formula & space group & method & plasma frequency [eV] \\
\hline
Hf2IrNi & P21/m, no. 11 & ML-DFT-r2SCAN & 3.78 \\